| Crystal | Space group | Theory | Shear modulus G [GPa] |
|---|---|---|---|
| Co$_{32}$Sn$_{15}$B | Pm, no. 6 | ML-r2SCAN | 54 |